| crystal | symmetry | system | functional | remark | (+1/0) CTL above the VBM [eV] |
|---|---|---|---|---|---|
| Li₃Y₂BiSe₆ | #12 | interstitial Se | ML-r2SCAN with HSE06 band edges | further charges may be stable | 0.52 |
| β-KBH₄ | - | Ca substitutional on K | ML-r2SCAN with HSE06 band edges | further charges may be stable | 6.36 |
| Ga₇AlO₁₂ | #2 | S substitutional on O | ML-HSE06 | further charges may be stable | 1.30 |
| ZnGeO₃ | #148 | O vacancy defect | ML-HSE06 | further charges may be stable | 2.98 |
| SO₃ | #11 | Li interstitial defect | ML-r2SCAN+rVV10 with HSE06 band edges | further charges may be stable | 4.96 |
| MgZnS₂ | #26 | Co substitutional on Mg | ML-r2SCAN with HSE06 band edges | further charges may be stable | 0.48 |
| InAl₃O₆ | #2 | Al-on-In antisite | ML-r2SCAN with HSE06 band edges | further charges may be stable | 0.89 |
| NdCuS2 | P21/c | Zr on Nd's site | ML-HSE06 | further charges may be stable; 4f levels left out | 1.68 |
| Li₆GeO₄Br₂ | #216 | Co substitutional on Li | ML-r2SCAN with HSE06 band edges | further charges may be stable | 3.66 |
| TmMnO3 | P42/nmc | Mo on Mn's site | ML-HSE06 | further charges may be stable; 4f levels left out | 1.72 |
| Rb₂Cu₂ZrTe₄ | #21 | Y substitutional on Rb | ML-DD-RSH-CAM | further charges may be stable | 1.82 |
| Cu₂HgGeSeS₃ | #8 | La substitutional on Hg | ML-r2SCAN with HSE06 band edges | further charges may be stable | 0.92 |
| Ge2N2O | Cmc21 | N on O's site | ML-HSE06 | further charges may be stable | 0.41 |
| Mg2SeS | P-4m2 | interstitial S | ML-r2SCAN with HSE06 band edges | further charges may be stable | 0.57 |
| TiIn2Sb2Se5S3 | C2/m | interstitial Sb | ML-HSE06 | further charges may be stable | 1.07 |
| BaZn(AlO₃)F | #174 | vanadium substitutional on Zn | ML-DD-RSH-CAM | further charges may be stable | 5.24 |
| Ca₃(VO₄)₂ | #166 | N substitutional on O | ML-r2SCAN with HSE06 band edges | further charges may be stable | 2.14 |
| Ti₂Pt₂SnSi | #6 | Sb substitutional on Si | ML-r2SCAN with HSE06 band edges | further charges may be stable | 1.34 |
| Na₂S | #225 | F substitutional on S | ML-r2SCAN with HSE06 band edges | further charges may be stable | 2.96 |
| InSiO3 | P-31m | S on O's site | ML-HSE06 | further charges may be stable | 1.07 |
| As₂S₃ | #2 | Se substitutional on As | ML-HSE06 | further charges may be stable | 1.06 |
| BaSiO₃ | #221 | interstitial Si | ML-r2SCAN with HSE06 band edges | further charges may be stable | 3.76 |
| wurtzite-derived CdGeN₂ | - | C substitutional on N | ML-HSE06 | further charges may be stable | 0.51 |
| LaP3N6 | Pa-3 | interstitial N | ML-r2SCAN with HSE06 band edges | further charges may be stable | 1.51 |
| Mg₃HgO₄ | #65 | Nd substitutional on Hg | ML-r2SCAN with HSE06 band edges | further charges may be stable; 4f levels left out | 2.11 |
| AcBO3 | P21/m | N on O's site | ML-DD-RSH-CAM | further charges may be stable | 2.32 |
| PtSi₃As₂ | #1 | O substitutional on As | ML-HSE06 | further charges may be stable | 0.43 |
| FeAs₄ | #20 | Ge substitutional on As | ML-HSE06 | further charges may be stable | 0.32 |
| CuBe3BS5 | C2221 | I on S's site | ML-HSE06 | further charges may be stable | 2.70 |
| Zn₁₆Si₁₆As₂₄P₇N | #5 | As vacancy defect | ML-HSE06 | further charges may be stable | 0.57 |
| SrZn2As2 | P-3m1 | Zn on As's site | ML-DD-RSH-CAM | further charges may be stable | 0.53 |
| LaYMgO₄ | #63 | Y-on-La antisite | ML-r2SCAN with HSE06 band edges | further charges may be stable | 0.61 |